Q: What does ML-r²SCAN give for Pd3Y (space group Cmmm)?
A: The reflectance (450 nm) is 53 %.

Task: estimate the ML-r²SCAN result for CuIn2AlAs4 (space group I-42m).
Answer: reflectance (450 nm) 30 %

Q: What does ML-r²SCAN give for GaCrMnRh (space group F-43m)?
A: The reflectance (450 nm) is 46 %.

Task: estimate the ML-r²SCAN result for Ga1 Ni16 Ta3 V1 Y2 (space group P$\bar{1}$).
Answer: reflectance (450 nm) 58 %

Task: estimate the ML-r²SCAN result for La4AgGa3 (space group P4/mmm).
Answer: reflectance (450 nm) 60 %

Task: estimate the ML-r²SCAN result for ruthenarsenite (RuAs).
Answer: reflectance (450 nm) 48 %

Q: What does ML-r²SCAN give for BaSc (space group P4/nmm)?
A: The reflectance (450 nm) is 51 %.

Q: What does ML-r²SCAN give for Ag1 Al2 V3 (space group P4mm)?
A: The reflectance (450 nm) is 56 %.

Q: What does ML-r2SCAN+rVV10 give for Y4HfSb5 (space group Immm)?
A: The reflectance (450 nm) is 41 %.

Task: estimate the ML-r²SCAN result for Ga5 In5 La1 Sc1 Sr8 (space group P6$_3$mc).
Answer: reflectance (450 nm) 53 %

Q: What does ML-r²SCAN give for Ca1 La4 Rh5 (space group P3m1)?
A: The reflectance (450 nm) is 49 %.

Task: estimate the ML-r2SCAN+rVV10 result for C1 S1 Se1 W2 (space group P3m1).
Answer: reflectance (450 nm) 39 %